crystal	space group	system	method	defect formation energy [eV]
Hf3PdCu2	Cmcm, #63	neutral Pd vacancy (V_Pd), Pd-rich	ML-DFT (r2SCAN)	2.84
SrTb2Nb3O9	P-3m1	neutral O vacancy, O-rich	ML-DFT (r2SCAN)	6.09
SrFe2Si2	P4/mmm	neutral Sr vacancy, Sr-rich	ML-DFT (r2SCAN)	3.34
CaAl2SiS6	P1	neutral S vacancy, S-rich	ML-r2SCAN+rVV10	2.86
Ir2CdSb	Pbcm, #57	neutral Cd vacancy (V_Cd), Cd-rich	ML-r2SCAN+rVV10	1.61
ZnFe3O(PO4)3	P21/m, #11	neutral P vacancy (V_P), P-rich	ML-r2SCAN+U	12.06
Cu2BeSnS2Se2	C2, #5	neutral Cu vacancy (V_Cu), Cu-rich	ML-r2SCAN+rVV10	0.43
CaZnGa2Sn2Pt2	P3, #143	neutral Sn vacancy (V_Sn), Sn-rich	ML-DFT (r2SCAN)	0.80
Li4SrAl	P6/mmm, #191	neutral Al vacancy (V_Al), Al-rich	ML-DFT (r2SCAN)	1.20
BaCoZn2Ga	P4/mmm, #123	neutral Co vacancy (V_Co), Co-rich	ML-DFT (r2SCAN)	0.97
Na2Li2NbO4	I4/mmm, #139	neutral O vacancy (V_O), O-rich	ML-r2SCANh	6.05
Sc2SiSe	I41/amd, #141	neutral Se vacancy (V_Se), Se-rich	ML-hybrid DFT (HSE06)	4.43
VBAlC	P-3m1	neutral C vacancy, C-rich	ML-DFT (r2SCAN)	0.44
Fe7O13	P-1	neutral O vacancy, O-rich	ML-DFT (r2SCAN)	1.07
ordered MgSnSb0.5As0.75P0.75	P-6m2, #187	neutral As vacancy (V_As), As-rich	ML-r2SCAN+rVV10	1.56
LaTi8BiN5	P2, #3	neutral N vacancy (V_N), N-rich	ML-DFT (r2SCAN)	3.98